{"compound": "GeAs2Se4", "space_group": "R-3m", "system": "P on As's site", "method": "an ML model of the study of a defect (r2SCAN+rVV10, against HSE06's band edges)", "remark": "further charges may be stable", "mid-gap defect formation energy in the most favourable chemical-potential limit [eV]": 0.14}